* interface of Al0.4375Ga0.5625As0.4375Sb0.5625 with In0.1875Al0.8125As0.5Sb0.5, coherently strained to (001)-oriented InP: ML-HSE06 + SOC (remark: this method failed a lab check) electron barrier from Al0.4375Ga0.5625As0.4375Sb0.5625 into In0.1875Al0.8125As0.5Sb0.5 0.00 eV
* Si0.53125Ge0.46875/Si0.75Ge0.25 on Si0.75Ge0.25(001): ML-HSE06 + SOC (remark: this method failed a lab check) electron barrier from Si0.53125Ge0.46875 into Si0.75Ge0.25 -0.12 eV
* interface of In0.375Al0.625As0.4375Sb0.5625 with In0.25Ga0.75As0.75Sb0.25, coherently strained to (001)-oriented InAs: ML-HSE06 + SOC (remark: this method failed a lab check) electron barrier from In0.375Al0.625As0.4375Sb0.5625 into In0.25Ga0.75As0.75Sb0.25 -0.86 eV
* ZnSe0.5625Te0.4375/InAs on InP(001): ML-HSE06 + SOC (remark: this method failed a lab check) electron barrier from ZnSe0.5625Te0.4375 into InAs -1.07 eV
* interface of InxGa1−xP (x = 0.5) with In0.25Al0.75As0.3125P0.6875, coherently strained to (001)-oriented GaAs: ML-HSE06 + SOC (remark: this method failed a lab check) electron barrier from In0.5Ga0.5P into In0.25Al0.75As0.3125P0.6875 -0.12 eV
* interface of In0.1875Al0.8125As0.375P0.625 with Zn0.3125Cd0.1875Mg0.5S0.4375Se0.5625, coherently strained to (001)-oriented GaAs: ML-HSE06 + SOC (remark: this method failed a lab check) electron barrier from In0.1875Al0.8125As0.375P0.625 into Zn0.3125Cd0.1875Mg0.5S0.4375Se0.5625 -0.03 eV
* interface of ZnxCd1−xSe (x = 0.1875) with InSb, coherently strained to (001)-oriented GaSb: ML-HSE06 + SOC (remark: this method failed a lab check) electron barrier from Zn0.1875Cd0.8125Se into InSb 0.36 eV
* interface of In0.125Al0.5625Ga0.3125Sb with AlxGa1−xSb (x = 0.125), coherently strained to (001)-oriented InP: ML-HSE06 + SOC (remark: this method failed a lab check) electron barrier from In0.125Al0.5625Ga0.3125Sb into Al0.125Ga0.875Sb 0.01 eV